Estimates for ideal, clean interfaces

I-42d MgGeAs2(100) on Pnnm InS(101) by ML-predicted r2SCAN+rVV10 → work of separation 0.83 J/m²